About these data: all values are estimated by a machine-learned model of the named method and are neither calculated nor measured. Some random noise has been added.

For the best-site segregation energy of a single Ge atom replacing Si at the buried interface of WSi2 (MoSi2 type)-covered Si(001) (remark: an idealized interface), surrogate DFT (r2SCAN) yields 0.1 eV.
Note on Co-terminated CoSi(111) covered first with an amount of B equivalent to 0.93 ML and then with W(110) (remark: this method has passed no lab check, and failed one on pairs that react): relaxed work of separation (impurity left on the energetically preferred surface) with surrogate r2SCAN+rVV10 is 3.6 J/m2.
For reference, the surrogate hybrid DFT (HSE06) binding energy (positive if they attract) (between neutral defects) for Hf on Si's site next to interstitial Pd in diamond cubic Si (Fd-3m) is 0.7 eV.
The surrogate hybrid DFT (HSE06) sequential binding energy (energy with which the preformed neutral cluster holds one further neutral interstitial) for the complex formed when an extra N atom between lattice sites joins a dopant-vacancy complex of composition S4V in diamond cubic Si (Fd-3m) is about -1.7 eV.
Within the surrogate DFT (r2SCAN) approximation, the best-site segregation energy (interface minus semiconductor interior) for the CaSi/Ge(001) interface with one Bi atom in place of a host Ge atom (remark: an idealized interface) takes the value -1.2 eV.
Applied to the interface between Au(111) and Si-terminated La2SiO5(010) containing 5.7 N atoms per square nanometre (remark: this method failed a lab check: a work of adhesion's change between two substrates), surrogate r2SCAN+rVV10 gives the relaxed separation work (lower of the values for leaving the impurity on the film or on the substrate) as about 0.4 J/m2.
Surrogate DFT (r2SCAN) segregation energy (best interface site versus semiconductor bulk, negative values favour pile-up) for an interstitial O atom located at the Si(001)/a-Ta0.9Nb0.1O2.5 boundary (remark: an idealized interface; a learned potential made the glass): -1.3 eV.
The surrogate r2SCAN+rVV10 prediction for the work of separation after relaxation of Sr(111) on Ta2C(01-11) with 11.5 atoms/nm² of Cl trapped beneath the film (remark: this method has passed no lab check, and failed one on pairs that react) is 0.64 J/m2.
Result for the complex formed when interstitial Cr joins the vacancy-dopant cluster Sn2V in diamond-cubic germanium (Fd-3m, no. 227) (remark: all defects neutral), surrogate hybrid DFT (HSE06) level, incremental interstitial binding energy: 2.3 eV.
For a Ru interstitial next to a Ta interstitial in cassiterite (SnO₂), surrogate hybrid DFT (HSE06) gives the association energy (energy cost of separating the pair) for neutral pair from neutral constituents as 0.2 eV.
In the case of one Nb atom in an interstitial position trapped by a single P3V defect in diamond-cubic Ge (Fd-3m), the interstitial detachment energy (cost of moving the added interstitial far from the cluster, all species neutral) from surrogate hybrid DFT (HSE06) is 3.0 eV.
We consider a film of Ir(111) on ZnGa2O4(001) with Ti impurities at 7.2e14 cm⁻² at the interface (remark: this method failed a lab check: a work of adhesion's change between two substrates), for which the surrogate r2SCAN+rVV10 relaxed work of adhesion is 3.4 J/m2.
The table lists the surrogate hybrid DFT (HSE06) binding energy (positive if they attract) (between neutral defects) for Fe on W's site next to Si on Se's site in 2H-WSe2 (P63/mmc) as 1.1 eV.
In surrogate hybrid DFT (HSE06), the binding energy (positive if they attract) (between neutral defects) associated with a vacancy of O next to C on O's site in alpha-quartz GeO2 (P3121) is about 1.7 eV.
